Surrogate-model predictions

Crystal  Functional  Remark  Interfacial work of separation [J/m²]
P6/mmm YCo5(0001) on Immm CsO(010)  ML-predicted r2SCAN+rVV10  this method failed a lab check: work of separation  1.78
Ho(10-10)/CrSb(10-10) junction  ML-predicted r2SCAN+rVV10  -  2.58
HfIr3(110)/SnO2(110) junction  ML-predicted r2SCAN+rVV10  this method failed a lab check: work of separation  2.31
TiAl(001)/Ta3B2(111) junction  ML-predicted r2SCAN+rVV10  -  5.17
V6C5(0001)/Ag(111) junction  ML-predicted r2SCAN+rVV10  -  2.76
Li(100)/Cu(100) junction  ML-predicted r2SCAN+rVV10  -  2.09
Ca(111) on Nb2C(01−11) (anti-CdI2 structure)  ML-predicted r2SCAN+rVV10  this method has passed no lab check, and failed one on pairs that react  2.07
MoSi2(101)/La2O2Te(101) junction  ML-predicted r2SCAN+rVV10  this method failed a lab check: work of separation  0.74
Fm-3m InTe(100) on Pbam Ti9Se2(010)  ML-predicted r2SCAN+rVV10  -  1.42
Pd7Se4(010)/HfSi(210) junction  ML-predicted r2SCAN+rVV10  -  2.64
Im-3m Fe(110) on P63/mcm Hf5Ge3(10-11)  ML-predicted r2SCAN+rVV10  -  3.75
Ta2AlC(0001)/TiSb2(112) junction  ML-predicted r2SCAN+rVV10  -  3.78
NiS(10-11)/CaPdF6(11-20) junction  ML-predicted r2SCAN+rVV10  this method failed a lab check: work of separation  0.86
Cu3Sn(100)/AgAlTe2(101) junction  ML-predicted r2SCAN+rVV10  this method failed a lab check: work of separation  0.92
LaCd(110)/SrHg(100) junction  ML-predicted r2SCAN+rVV10  -  1.53
hexagonal MoTe2(0001)/RbLuS2(10-11) junction  ML-predicted r2SCAN+rVV10  -  0.24
WB2(0001)/CaGa4O7(20-1) junction  ML-predicted r2SCAN+rVV10  this method failed a lab check: work of separation  1.97
CaH2(100)/monoclinic ZrO2(11-1) junction  ML-predicted r2SCAN+rVV10  -  1.45
Re(0001)/Ti-terminated Ti3AlC2(0001) (312 MAX type)  ML-predicted r2SCAN+rVV10  this method has passed no lab check, and failed one on pairs that react  5.17
Li(110)/Mo3Al2C(110) junction  ML-predicted r2SCAN+rVV10  -  2.52
hexagonal C(0001)/Zn2SnO4(001) [spinel (100)] junction  ML-predicted r2SCAN+rVV10  this method failed a lab check: work of separation  0.44
P63/mmc TaS2(0001) on Ibam SiS2(010)  ML-predicted r2SCAN+rVV10  this method failed a lab check: work of separation  0.22
Nb3Te4(10-10)/YAg(100) junction  ML-predicted r2SCAN+rVV10  -  2.16
CaTi2O4(010)/Pd7Se4(100) junction  ML-predicted r2SCAN+rVV10  -  2.33